Calculated results with some random noise added

Crystal; Space group; System; Method; Remark; Result
wurtzite BeO; -; Ti interstitial [+4]; approximate HSE06; In r2SCAN another form that isn't compact lies up to 0.1 eV below the one that the barrier counts from; kinetic barrier to long-range diffusion (within the (0 0 1) plane) 2.25 eV
zinc-blende SiGe; -; Ge vacancy in the first coordination shell of Sb occupying one Si site, an ordered alloy; approximate HSE06; "Sb_Si–v_Ge(-1) can rearrange into a lower defect; Sb_Si–v_Ge(-2) can rearrange into a lower defect; Sb_Si–v_Ge can rearrange into a lower defect"; location of ε(-1/-2) above the valence band edge 1.1 eV
rhombohedral LaAlO3; -; single H interstitial immediately neighbouring the Al vacancy; approximate HSE06; -; fixed-charge binding energy (q = -2) 2.38 eV
litharge-type SnO; -; nearest-neighbour pair of one In atom in place of a host Sn atom and the Sn monovacancy; approximate HSE06; -; neutral-state association energy -0.13 eV
α-Al2O3; -; Ti atom occupying an Al site beside Si at an Al site; approximate HSE06; -; binding energy (positive if they attract) (between neutral defects) 1.96 eV
polar orthorhombic HfO2; -; +1 state of interstitial Br atoms; approximate HSE06; -; migration barrier (along [1 0 0]) 0.94 eV
cuprite Cu2O; -; vacancy of O next to interstitial H; approximate HSE06; the atom fills the vacancy; binding energy evaluated at the valence band's top 0.99 eV
CaF2; Fm-3m; La_Ca-O_F complex; approximate HSE06; "the host may rearrange around La_Ca–O_F(+2); the host may rearrange around O_F(+1)"; binding energy (positive if they attract) (La_Ca(+1) + O_F(+1) → La_Ca–O_F(+2)) -0.56 eV
diamond cubic Si; Fd-3m; Ge on Si's site next to interstitial C; approximate HSE06; -; binding energy (positive if they attract) (Ge_Si(0) + C_i(+1) → Ge_Si–C_i(+1)) 0.05 eV
bixbyite In2O3; -; complex of Ga at a site normally held by In and one Hf atom in place of a host In atom at nearest-neighbour separation; approximate HSE06; -; equilibrium binding energy at the conduction band's bottom 0.11 eV
zinc-blende InP; F-43m; Si on In's site next to a vacancy of P; approximate HSE06; -; energy released by the reaction Si_In(+1) + v_P(+1) → Si_In–v_P(+2) -0.35 eV
β-Ga2O3; -; complex of a N_O substitution and substitutional N on the O sublattice; approximate HSE06; -; binding energy of the complex formed via N_O(+1) + N_O(+1) → N_O–N_O(+2) 2.5 eV